Neural-network predictions for known or invented materials (not first-principles results)

compound & space group & theory & light transmittance τ$_{v}$ of a 10 nm layer [%] \\
\hline
AgAlSn & Cm, no. 8 & ML-r2SCAN & 13.3 \\
Sr$_{2}$In$_{3}$Ga$_{10}$Mo & F$\bar{4}$3m, no. 216 & ML-r2SCAN & 12.5 \\
Mg$_{3}$Zn$_{3}$CuSnIr$_{2}$ & P$\bar{3}$m1, no. 164 & ML-r2SCAN & 29.9 \\
Mg$_{5}$Sc$_{3}$ & P4/mmm, no. 123 & ML-r2SCAN & 25.1 \\
Sc$_{2}$CuMo$_{9}$W & P4$_{2}$/mcm, no. 132 & ML-r2SCAN & 14.9 \\
TiCo$_{2}$Al$_{2}$ & Pmmn, no. 59 & ML-r2SCAN & 22.0 \\
CaRuGe & P6$_{3}$/mmc, no. 194 & ML-r2SCAN & 29.3 \\
NbPd$_{2}$AuLa$_{2}$ & P$\bar{3}$m1, no. 164 & ML-r2SCAN & 26.2 \\
NaBi$_{12}$O$_{20}$ & R$\bar{3}$c, no. 167 & ML-r2SCAN & 82.7 \\
Y$_{3}$Si$_{6}$GeMo$_{3}$ & P6$_{3}$/mmc, no. 194 & ML-r2SCAN & 23.7 \\
Sr7Nb4Co14B8 & P63/mmc & ML-r2SCAN & 25.6 \\
Ni$_{4}$Sb & I4$_{1}$/a, no. 88 & ML-r2SCAN & 31.4 \\
ZrSc2Mg5 & I4/mmm & ML-r2SCAN & 24.8 \\
Ba$_{2}$Pt$_{4}$Ge$_{5}$ & Cmcm, no. 63 & ML-r2SCAN & 25.6 \\
TaFe$_{3}$Ru$_{4}$ & P$\bar{6}$m2, no. 187 & ML-r2SCAN & 11.4 \\
Ba$_{2}$AgAtO$_{6}$ & R3, no. 146 & ML-r2SCAN & 78.1 \\